# Surrogate-model predictions for known or invented materials

With ML-DFT-r2SCAN, we obtain for the neutral vanadium vacancy (Vac_V) in Ni3VS4 (P-43m, No. 215) (V-rich) a formation energy E_f of 5.04 eV. Calculations on Cl on O's site in CaAlTaO5 (C2/c) with ML-DFT-HSE06 (remark: further charges may be stable) yield a trap level Et − Ev (+1/0) of 4.88 eV. Calculations on Fr2Sb4S7 (R-3m) with ML-DFT-r2SCAN yield an estimated band gap Eg of 1.23 eV. With ML-r2SCAN+rVV10, we obtain for RbK3Au2As2 (Pm, No. 6) (remark: without LO-TO splitting) a highest-frequency Γ mode without LO–TO splitting of 215 cm-1. With ML-r2SCAN+rVV10, we obtain for Si6H8FNO3 (P2_1/c, No. 14) an effective mass of electrons of 2.24 m_e. Calculations on a dilute Cu solute in Bi (R-3m) with ML-r2SCAN+rVV10 yield a ΔH_sol (elemental solute reference) of 1.65 eV. Calculations on Mg3Sc9Zn6P5N10 (P-1, No. 2) with ML-DFT-r2SCAN yield an effective mass of electrons of 0.81 m_e. With ML-rev-vdW-DF2, we obtain for Li2MgAsPo2 (Pm, No. 6) a formation energy from the elements of -0.50 eV per atom.